Machine-learning estimates, not calculations

ML-predicted r2SCAN+rVV10 predicts that Ge(111) on In<sub>2</sub>Ge<sub>2</sub>O<sub>7</sub>(110) has a work of separation (WoS) of 1.42 J m-2.
ML-predicted r2SCAN+rVV10 predicts that Pm-3n Cr3Si(110) on Cmcm BaPdS2(110) (remark: this method failed a lab check: work of separation) has a work of separation (WoS) of 2.38 J m-2.
ML-predicted r2SCAN+rVV10 gives Ag<sub>3</sub>Sn(100) on KBr(110) (remark: this method failed a lab check: work of separation) a work of separation (WoS) of 0.34 J m-2.
ML-predicted r2SCAN+rVV10 gives Pm-3m Ti3AlC(100) on F-43m BAs(100) (remark: this method failed a lab check: work of separation) a work of separation (WoS) of 2.9 J m-2.
ML-predicted r2SCAN+rVV10 gives Cu<sub>3</sub>Sn(001) on TaN(10-11) [P-6m2] a work of separation (WoS) of 3.05 J m-2.
ML-predicted r2SCAN+rVV10 gives TmTl(110) on LaNi<sub>2</sub>(111) a work of separation (WoS) of 1.98 J m-2.
ML-predicted r2SCAN+rVV10 predicts that P6/mmm NbAu2(10-10) on P6/mmm YSi2(10-10) has a work of separation (WoS) of 3.85 J m-2.
ML-predicted r2SCAN+rVV10 gives Nb<sub>2</sub>C(100) on Zr<sub>3</sub>GeO<sub>8</sub>(001) (remark: this method failed a lab check: work of separation) a work of separation (WoS) of 2.87 J m-2.
ML-predicted r2SCAN+rVV10 gives I4/mcm Ta2B(001) on I4/mmm In(001) a work of separation (WoS) of 2.63 J m-2.
ML-predicted r2SCAN+rVV10 gives TmAu(110) on AuZn(110) a work of separation (WoS) of 2.49 J m-2.
ML-predicted r2SCAN+rVV10 predicts that R-3m TlErS2(0001) on Fm-3m Rb2PtCl6(111) has a work of separation (WoS) of 0.19 J m-2.
ML-predicted r2SCAN+rVV10 gives Pt<sub>3</sub>Si(10-1) on Rb<sub>3</sub>AuO(110) (remark: this method failed a lab check: work of separation) a work of separation (WoS) of 2.33 J m-2.
ML-predicted r2SCAN+rVV10 gives Pt<sub>2</sub>Ge<sub>3</sub>(100) on RbHoS<sub>2</sub>(11-20) (remark: this method failed a lab check: work of separation) a work of separation (WoS) of 1.22 J m-2.
ML-predicted r2SCAN+rVV10 gives I4/mcm TlInTe2(110) on F-43m CdS(110) a work of separation (WoS) of 0.72 J m-2.
ML-predicted r2SCAN+rVV10 predicts that the NiAl(110)/SrSnO<sub>3</sub>(001) (orthorhombic perovskite structure) interface (remark: this method failed a lab check: a work of adhesion's change between two substrates) has an interfacial cleavage energy of 2.07 J m-2.
ML-predicted r2SCAN+rVV10 predicts that TiGe<sub>2</sub>(010) on Rh(100) has a work of separation (WoS) of 4.17 J m-2.
ML-predicted r2SCAN+rVV10 gives P63/mmc NbSe2(0001) on Pnma SrY2O4(100) (remark: this method failed a lab check: work of separation) a work of separation (WoS) of 0.58 J m-2.
ML-predicted r2SCAN+rVV10 predicts that SrNb<sub>4</sub>O<sub>6</sub>(001) on rock-salt NbN(100) has a work of separation (WoS) of 1.29 J m-2.
ML-predicted r2SCAN+rVV10 predicts that the TiAl(101)/HfC(110) (rock salt structure) interface (remark: this method has passed no lab check, and failed one on pairs that react) has an interfacial cleavage energy of 4.99 J m-2.
ML-predicted r2SCAN+rVV10 predicts that MnIr(110) on Pt(111) has a work of separation (WoS) of 4.99 J m-2.
ML-predicted r2SCAN+rVV10 predicts that K<sub>3</sub>Bi(0001) on KCl(100) has a work of separation (WoS) of 0.22 J m-2.
ML-predicted r2SCAN+rVV10 predicts that MoB(001) on SrGa<sub>4</sub>(112) has a work of separation (WoS) of 2.57 J m-2.
ML-predicted r2SCAN+rVV10 predicts that ZrMo<sub>2</sub>(100) on t-HfO<sub>2</sub>(001) (remark: this method failed a lab check: work of separation) has a work of separation (WoS) of 1.95 J m-2.
ML-predicted r2SCAN+rVV10 gives YGe<sub>3</sub>(021) on Sr(10-10) a work of separation (WoS) of 1.85 J m-2.
ML-predicted r2SCAN+rVV10 predicts that Ir(001) on LaScO3(010) (orthorhombic perovskite structure) (remark: this method failed a lab check: a work of adhesion's change between two substrates) has an interfacial cleavage energy of 1.61 J m-2.
ML-predicted r2SCAN+rVV10 gives Sr<sub>2</sub>Si(010) on Y<sub>6</sub>WO<sub>12</sub>(10-11) a work of separation (WoS) of 1.73 J m-2.
ML-predicted r2SCAN+rVV10 gives the Re(0001)/PbF<sub>2</sub>(110) (fluorite structure) interface (remark: this method failed a lab check: a work of adhesion's change between two substrates) an interfacial cleavage energy of 0.92 J m-2.
ML-predicted r2SCAN+rVV10 gives IrGe<sub>4</sub>(10-10) on HoTl(100) a work of separation (WoS) of 3.12 J m-2.
ML-predicted r2SCAN+rVV10 predicts that TbAs(100) on CaMg<sub>2</sub>As<sub>2</sub>(10-11) (remark: this method failed a lab check: work of separation) has a work of separation (WoS) of 0.75 J m-2.
ML-predicted r2SCAN+rVV10 gives TiN(100) on MnF<sub>2</sub>(110) (remark: this method failed a lab check: work of separation) a work of separation (WoS) of 1.1 J m-2.
ML-predicted r2SCAN+rVV10 predicts that Aem2 Ta3S2(010) on Fd-3m ZrW2(100) has a work of separation (WoS) of 2.25 J m-2.
ML-predicted r2SCAN+rVV10 predicts that Pm-3m Cu3Au(100) on Pnma GeSe(100) (remark: this method failed a lab check: work of separation) has a work of separation (WoS) of 1.43 J m-2.